Task: estimate the ML-r2SCAN+U and HSE06 result for GdMnPd2O7 in Cmme.
Answer: low-frequency dielectric constant 14.8

Task: estimate the ML-r²SCAN result for cubic Ba8Hf7TiO24 in Pm-3m.
Answer: low-frequency dielectric constant 58.6

Q: What does ML-r2SCAN+U and HSE06 give for Ba2YMoO6 in P21/c?
A: The low-frequency dielectric constant is 33.9.

Task: estimate the ML-r2SCANh result for Cs3B5O8(OH)2 in Fdd2.
Answer: low-frequency dielectric constant 6.15

Q: What does ML-r²SCAN give for orthorhombic Y3MoN5 in Pbcm?
A: The low-frequency dielectric constant is 24.8.

Q: What does ML-r²SCAN give for orthorhombic Si2As3Pb5O11F5 in Fmmm?
A: The low-frequency dielectric constant is 25.1.

Q: What does ML-PBEsol+U give for tetragonal BaRuO4 in I41/a?
A: The low-frequency dielectric constant is 13.4.

Task: estimate the ML-r2SCAN+U and HSE06 result for monoclinic SrLaMnNbO6 in Pc.
Answer: low-frequency dielectric constant 31.4

Q: What does ML-r2SCAN and HSE06 give for orthorhombic RbSbB2O6 in Pmn21?
A: The low-frequency dielectric constant is 6.7.

Task: estimate the ML-r2SCAN+U and HSE06 result for rhombohedral Ba2SrMoO6 in R-3.
Answer: low-frequency dielectric constant 31.3

Task: estimate the ML-r²SCAN result for orthorhombic lutetium manganite.
Answer: low-frequency dielectric constant 19.3

Task: estimate the ML-HSE result for rhombohedral Na3Li3Lu4Se9 in R3m.
Answer: low-frequency dielectric constant 13.9